crystal; space group; system; theory; remark; result
rhombohedral Rb2BeGeF6; R3, no. 146; -; ML-DFT-HSE06; -; predicted band gap 6.24 eV
(001)-oriented tetragonal TeCu surface; P4/nmm, no. 129; -; ML-r2SCAN+rVV10; -; surface energy 0.20 J/m²
trigonal Ga4Ag2Te2Se2S3; P-3m1, no. 164; Ga vacancy; ML-DFT-HSE06; further charges may be stable; transition level above valence band (0/-1) 0.27 eV
orthorhombic Ca3Al3NbC2O14; Cmcm, no. 63; Ca vacancy (V_Ca) diffusion, ion charge: 2, path: the easiest; ML-r2SCAN on a learned potential's paths; -; migration barrier 1.73 eV
SiGe (46.875% Ge)/SiGe (40.625% Ge) heterojunction, strained to Si0.5Ge0.5 (001); -; -; ML-HSE06+SOC; this method failed a lab check; hole barrier from the first layer into the second 0.04 eV
(100)-oriented tetragonal Co2Pt surface; I4/mmm, no. 139; -; ML-DFT-r2SCAN; -; surface energy 2.22 J/m²
amorphous SiO2/HfO2 with an oxide layer of 50% Ce and 50% Sr; -; -; ML-DFT-r2SCAN; "a learned potential made the glass; this method failed a lab check; the HfO2 is largely crystalline"; threshold shift -0.732 V
La6AsO12; R-3; (10-14) surface; ML-DFT-r2SCAN; -; surface energy 0.67 J/m²